| compound | space group | system | method | result |
|---|---|---|---|---|
| ordered LaSb₀.₅As₀.₅ | Cmcm | - | ML-r²SCAN | elastic anisotropy (universal index) 1.04 |
| ordered Sr₀.₅Ca₁.₅MnO₄ | P4mm | - | ML-r²SCAN+U | bulk modulus (K) 152 GPa |
| FeNiZn | P63/mmc | - | ML-r²SCAN | density of states at the Fermi level 0.513 per eV per atom |
| Ca₃MgMnO₆ | R3̄c | 300 K | ML-r²SCAN+U | thermal-conductivity-weighted median phonon lifetime 4.7 ps |
| NaGdCu₆O₈ | Pm3̄ | - | ML-HSE | estimated direct gap E_g^dir 2.69 eV |
| ordered Rb₀.₆Li₀.₄Br | C2/m | - | ML-r²SCAN+rVV10 shifted to the HSE06 gap | estimated absorption onset energy minus bandgap 0.094 eV |
| Cs(O₂)₂I | Cm | - | ML-HSE | estimated direct gap E_g^dir 3.86 eV |
| Cmcm YGe(001) on P42/mnm TiO2(101) | - | - | ML-r²SCAN+rVV10 | interface dipole potential -1.30 eV |
| TlFeInF₆ | P4₂nm | - | ML-r²SCAN+U shifted to the HSE06 gap | optical absorption edge at 10 μm⁻¹ (direct transitions only) 5.66 eV |
| TaZrNi | Imma | - | ML-r²SCAN | net magnetization 0.001 μB/atom |
| Mg₂RuIr₃Sn₄ | P4̄m2 | - | ML-r²SCAN | volume-specific absorption cross-section σ_abs/V of a small sphere in H₂O (700–1350 nm) 4.98 μm²/μm³ |
| Ba₂Os₃O₃S₂ | Pbam | - | ML-r²SCAN | speed of sound (transverse waves) 2.46 km/s |
| Zn₃In₂Te₆ | R3 | - | ML-r²SCAN | effective mass of holes in the c direction 0.69 m₀ |
| Cmcm CrB(010) on I-42m V3S(100) | - | - | ML-r²SCAN+rVV10 | smallest cross-interface atomic separation 2.14 angstrom |
| SrZn3Se3S | P21/c | - | ML-r²SCAN+rVV10 | bulk modulus (K) 50 GPa |
| Ba₃Ti₄PbS₁₂ | P1 | - | ML-HSE | α_el 77 Å³ per formula unit |